Source of all values: a machine-learned model estimating the named method's output, not calculations or measurements. Some random noise has been added.

The predicted association energy (> 0 is attractive) for neutral defects for the As–Re complex (As_Hf–Re_Hf) in monoclinic hafnium oxide, using ML-predicted HSE, is 4.9 eV.
For a pair made of a Be-for-Ge substitution and a vanadium-for-Ge substitution in α-quartz GeO2 (#152), ML-predicted HSE gives the Eb (energy released on pairing) for neutral pair from neutral constituents as 5.1 eV.
Using ML-predicted HSE, we find that the binding energy of the complex (neutral defects, positive = bound) for a carbon-for-oxygen substitution complexed with fluorine at an interstitial site in quartz-type GeO2 is 3.4 eV.
The E_bind (neutral pair from neutral constituents, positive = bound) obtained with ML-predicted HSE for a gallium substitutional on titanium complexed with a hafnium substitutional on titanium in rutile (TiO2) is 0.3 eV.
